Machine-learning estimates (not first-principles results)

1. InLu₂Mg₂PdYb in Fmm2: ML-r2SCAN meta-GGA reflectivity (633 nm) 61.4 %
2. GaRhSb₃Y in Cmce: ML-r2SCAN+rVV10 reflectivity (633 nm) 54.5 %
3. Al₃PtTi₂ in P6₃/mmc: ML-r2SCAN meta-GGA reflectivity (633 nm) 54.7 %
4. As₆CuRh₅ in Immm: ML-r2SCAN meta-GGA reflectivity (633 nm) 52.3 %
5. In₂Mg₇Pd in C2/c: ML-r2SCAN meta-GGA reflectivity (633 nm) 76.1 %
6. Sc₂SeTe in P6₃/mmc: ML-r2SCAN meta-GGA reflectivity (633 nm) 46.7 %
7. Co₃Ti₄V in Pmmm: ML-r2SCAN meta-GGA reflectivity (633 nm) 52.7 %
8. Al₅AuY in P4/mmm: ML-r2SCAN meta-GGA reflectivity (633 nm) 54.8 %
9. IrMg₂Sb in Cmcm: ML-r2SCAN meta-GGA reflectivity (633 nm) 48.2 %
10. NiRe₇Si₈ in R3: ML-r2SCAN meta-GGA reflectivity (633 nm) 43.9 %
11. Mg3Au2Sb2 in Cmcm: ML-r2SCAN meta-GGA reflectivity (633 nm) 55.5 %
12. Hf5In21Ga6C7 in P63/mmc: ML-r2SCAN meta-GGA reflectivity (633 nm) 70.3 %
13. ScZnSn2 in P4/mmm: ML-r2SCAN meta-GGA reflectivity (633 nm) 67.8 %
14. Hf₄Li₃Mg₁₆ in P4/mmm: ML-r2SCAN meta-GGA reflectivity (633 nm) 65.8 %
15. Au₂Ga₃La₃ in P4̄m2: ML-r2SCAN meta-GGA reflectivity (633 nm) 58.1 %
16. Ac₅Te₆Y in C2/m: ML-r2SCAN meta-GGA reflectivity (633 nm) 31.1 %